Provenance: each value below was estimated by a machine-learned model emulating the named method, and none was calculated or measured. Some random noise has been added.

Evaluating the bulk-to-interface transfer energy (dopant energy at the best interface site minus that in the semiconductor) for RhSi on Ge(110) with a single B interstitial at the interface (remark: an idealized interface) with surrogate r2SCAN gives -2.77 eV.
With surrogate r2SCAN, the segregation energy (energy change on moving the dopant from inside the semiconductor to its most stable interface site) for the C interstitial at an interface site in the AuSn (relaxed from COD 1510301)/Si(001) stack (remark: an idealized interface) is -1.5 eV.
Result for a substitutional S atom at the buried interface of Pt2Ge-covered Si(001) (remark: an idealized interface), surrogate r2SCAN level, minimum segregation energy (interface minus semiconductor interior, at the most favourable site): about -2.1 eV.
In the case of a single Ni interstitial at the interface that Si(001) forms with RhSb (relaxed from COD 9009911) (remark: an idealized interface), the interface segregation energy (referenced to the dopant inside the semiconductor, negative if the best interface site attracts it) from surrogate r2SCAN is -1.9 eV.
The surrogate r2SCAN data give the segregation energy (best interface site versus semiconductor bulk, negative values favour pile-up) for the Cr interstitial sitting between the amorphous ErLaO3 film and the Si(001) surface (remark: an idealized interface; a learned potential made the glass) as -5.1 eV.
Going by surrogate r2SCAN, the interface segregation energy (referenced to the dopant inside the semiconductor, negative if the best interface site attracts it) for the S_Si substitutional defect at the Ni2B/Si(001) interface (remark: an idealized interface) should be about -1.77 eV.
Method: surrogate r2SCAN; property: dopant segregation energy (positive if the dopant prefers the semiconductor interior to every interface site); structure: Sb on the Ge sublattice at the interface of Ge(110) with an overlayer of Hf5Si3 (remark: an idealized interface); value: -1.15 eV.
Within the surrogate r2SCAN approximation, the segregation energy per dopant atom for one Zr atom in an interstitial position at the amorphous Nb0.9Ti0.1O2.45/SiGe(001) interface (remark: an idealized interface; a learned potential made the glass) takes the value -1.9 eV.
The interfacial dopant segregation energy that surrogate r2SCAN assigns to the Y2In (relaxed from COD 1539401)/Si(111) interface with a single F interstitial (remark: an idealized interface) is about -4.4 eV.
The entry for S on a host lattice site placed at the amorphous Ti0.8Si0.2O2-on-SiGe(001) interface (remark: an idealized interface; a learned potential made the glass) records the surrogate r2SCAN segregation energy per atom (most stable interface position minus a position inside the semiconductor) as -1.2 eV.
The surrogate r2SCAN functional places the interfacial segregation energy for one B atom in an interstitial position sitting between the Pt film and the SiGe(110) surface (remark: an idealized interface) at -2.7 eV.
Evaluating the interface segregation energy (referenced to the dopant inside the semiconductor, negative if the best interface site attracts it) for substitutional Se on the Ge site placed at the Lu5Si3-on-Ge(001) interface (remark: an idealized interface) with surrogate r2SCAN gives -3.8 eV.
